Properties predicted by machine learning for known or invented materials (not first-principles results).

formula	space group	functional	result
Na<sub>2</sub>Rb<sub>2</sub>Te<sub>4</sub>Ti	C2/m, monoclinic	ML-DFT-HSE06	estimated band gap 1.43 eV
PdSe<sub>3</sub>Sr<sub>4</sub>	Pm-3m, cubic	ML-r²SCAN+rVV10	hole mass 0.49 m_e